tetragonal CuGaS₂(101) covered by hexagonal ZnS(0001)B [4H polytype] / ML-r2SCAN+rVV10 / shortest distance across 2.23 Å